Machine-learning estimates, not calculations

delafossite PtCoO2(0001) covered by tetragonal diplatinum silicide (100) by ML-estimated r2SCAN+rVV10 => work per unit area to separate the interface into two free surfaces 4.73 J m⁻²
R-3m Pt3Te4(0001) on R-3c Ti2O3(0001) by ML-estimated r2SCAN+rVV10 => work per unit area to separate the interface into two free surfaces 1.38 J m⁻²
cubic iridium(110) covered by tetragonal pentaniobium trisilicide (110) by ML-estimated r2SCAN+rVV10 => work per unit area to separate the interface into two free surfaces 5.73 J m⁻²
RuAl(110) on Ni2B(101) (CuAl2 structure) by ML-estimated r2SCAN+rVV10 (remark: this method has passed no lab check, and failed one on pairs that react) => reversible work per unit area to separate the interface into two free surfaces 4.42 J m⁻²
tetragonal tin(110) covered by MgCu2-type ScNi2(111) by ML-estimated r2SCAN+rVV10 => work per unit area to separate the interface into two free surfaces 2.73 J m⁻²
Immm Ti3B4(001) on P63/mmc Zr2InN(10-10) by ML-estimated r2SCAN+rVV10 => work per unit area to separate the interface into two free surfaces 2.28 J m⁻²
4H-CdBr2(0001) [4H polytype] covered by trigonal MgO2H2(0001) by ML-estimated r2SCAN+rVV10 => work per unit area to separate the interface into two free surfaces 0.21 J m⁻²
α-CaF2(111) covered by trigonal palladium thiophosphate (0001) by ML-estimated r2SCAN+rVV10 => work per unit area to separate the interface into two free surfaces 0.12 J m⁻²
orthorhombic perovskite sodium magnesium fluoride (010) covered by face-centered cubic rhodium(111) by ML-estimated r2SCAN+rVV10 (remark: this method failed a lab check: work of separation) => work per unit area to separate the interface into two free surfaces 0.65 J m⁻²
cubic YZn(110) covered by cubic Mo3Ga(100) by ML-estimated r2SCAN+rVV10 => work per unit area to separate the interface into two free surfaces 3.3 J m⁻²
tetragonal Sr2Nb5O9(001) covered by monoclinic Ir4Si5(001) by ML-estimated r2SCAN+rVV10 => work per unit area to separate the interface into two free surfaces 1.38 J m⁻²
cubic gallium nitride (110) covered by tetragonal CoPt(001) by ML-estimated r2SCAN+rVV10 (remark: this method failed a lab check: work of separation) => work per unit area to separate the interface into two free surfaces 2.63 J m⁻²
Fm-3m YSe(100) on Pmc21 AlGaN2(010) [wurtzite (10-10)] by ML-estimated r2SCAN+rVV10 (remark: this method failed a lab check: work of separation) => work per unit area to separate the interface into two free surfaces 1.47 J m⁻²
tetragonal cobalt distannide (101) covered by cubic SrTl(100) by ML-estimated r2SCAN+rVV10 => work per unit area to separate the interface into two free surfaces 1.58 J m⁻²
hexagonal LaGa2(0001) covered by tetragonal trinickel phosphide (110) by ML-estimated r2SCAN+rVV10 => work per unit area to separate the interface into two free surfaces 2.7 J m⁻²
Fm-3m Rb2PtCl6(110) on Pm-3m SrTiO3(100) by ML-estimated r2SCAN+rVV10 => work per unit area to separate the interface into two free surfaces 0.29 J m⁻²
trigonal praseodymium oxysulfide (0001) covered by cubic PdCu3(111) by ML-estimated r2SCAN+rVV10 (remark: this method failed a lab check: work of separation) => work per unit area to separate the interface into two free surfaces 1.17 J m⁻²
hexagonal molybdenum disulfide (0001) covered by tetragonal manganese(II) fluoride (100) by ML-estimated r2SCAN+rVV10 => work per unit area to separate the interface into two free surfaces 0.26 J m⁻²
Ccce AuSn4(110) on Pm-3m NiAl(110) by ML-estimated r2SCAN+rVV10 => work per unit area to separate the interface into two free surfaces 1.86 J m⁻²
Pnnm Pd2B(010) on P4/mmm SrNb4O6(001) by ML-estimated r2SCAN+rVV10 => work per unit area to separate the interface into two free surfaces 1.48 J m⁻²
tetragonal BaHfN2(001) covered by monoclinic tantalum diantimonide (20-1) by ML-estimated r2SCAN+rVV10 (remark: this method failed a lab check: work of separation) => work per unit area to separate the interface into two free surfaces 0.87 J m⁻²
P63/mmc Ti2AlN(0001) on P63/mmc Ho(10-11) by ML-estimated r2SCAN+rVV10 => work per unit area to separate the interface into two free surfaces 3.11 J m⁻²
Pt(001) on C(110) (diamond structure) by ML-estimated r2SCAN+rVV10 (remark: this method failed its lab check) => reversible work per unit area to separate the interface into two free surfaces 4.36 J m⁻²
C49 zirconium disilicide (010) covered by tetragonal TiGa3(001) by ML-estimated r2SCAN+rVV10 => work per unit area to separate the interface into two free surfaces 4.26 J m⁻²